Read every value below as a machine-learned estimate of what the stated method would give, not as a calculation or measurement. Some random noise has been added.

Entry for Li(i)–O(P) in gallium monophosphide: ML-predicted HSE06 association energy (neutral pair from neutral constituents, isolated defects minus complex) = 0.54 eV.
For the pairing energy (neutral pair from neutral constituents, energy cost of separating the pair) of N on O's site next to Re on Hf's site in monoclinic HfO2 (P21/c), ML-predicted HSE06 yields 2.3 eV.
In this work, the Eb (neutral defects, energy released on pairing) for the B_Si–Cu_Zr pair in zircon (ZrSiO4) at the ML-predicted HSE06 level is 0.9 eV.
The entry for Se on O's site next to interstitial Ta in α-Al2O3 (R-3c) records the ML-predicted HSE06 binding energy (positive if they attract) (between neutral defects) as 0.5 eV.
Density functional theory with ML-predicted HSE06 puts the binding energy of the complex for neutral pair from neutral constituents (positive = bound) for a tantalum interstitial adjacent to a niobium interstitial in c-BN at 3.8 eV.
The ML-predicted HSE06 value of the complex binding energy (neutral defects, energy released on pairing) for a nearest-neighbor $\mathrm{Se_{As}}$–$\mathrm{V_{Al}}$ pair in B3 AlAs is 2.3 eV.
For reference, the ML-predicted HSE06 E$_{bind}$ (neutral pair from neutral constituents, energy released on pairing) for a complex of Ag at an interstitial site and Sc at an interstitial site in hexagonal BN is 1.3 eV.
For Sb substituting for O neighboring H substituting for O in zircon-type ZrSiO$_{4}$, ML-predicted HSE06 gives the binding energy E$_{b}$ (> 0 is attractive) for neutral defects as about -0.22 eV.
At the ML-predicted HSE06 level, the E_bind (neutral pair from neutral constituents, positive means attraction) for a vacancy of Ge next to Te on O's site in alpha-quartz GeO2 (P3121) is 8.0 eV.
The ML-predicted HSE06 number for the pair binding energy for neutral defects (positive if bound) of interstitial Ag next to interstitial O in wurtzite ZnO (P63mc) is 1.58 eV.
With exchange and correlation described by ML-predicted HSE06, the pair binding energy (neutral charge states, negative if unbound) for MoTe₂ monolayer containing Sb substituting for Mo and a single Mo vacancy as nearest neighbours is 1.5 eV.
Note on Zr at an interstitial site neighboring Ga-site Al in GaSb-I: association energy (neutral defects, > 0 is attractive) with ML-predicted HSE06 is 0.61 eV.
The ML-predicted HSE06 binding energy (positive if they attract) (between neutral defects) for a defect pair of Ti on the Ga site and an interstitial Zn atom in gallium antimonide is 1.7 eV.
The pair binding energy (energy released on pairing) for neutral pair from neutral constituents obtained with ML-predicted HSE06 for B$_\text{i}$-P$_\text{Zr}$ in zircon (ZrSiO$_{4}$) is 5.4 eV.
In this work, the association energy for neutral defects (isolated defects minus complex) for the Sᵢ-Zr_Ga complex in wurtzite GaN at the ML-predicted HSE06 level is 2.2 eV.
The ML-predicted HSE06 result for the complex binding energy for neutral defects (positive means attraction) of the Mn_i–Mn_i pair in hexagonal boron nitride is 1.2 eV.
Turning to the hydrogen-oxygen pair (H_i–O_i) in rhombohedral perovskite lanthanum aluminate, the ML-predicted HSE06 binding energy of the complex for neutral defects (> 0 is attractive) amounts to 3.22 eV.
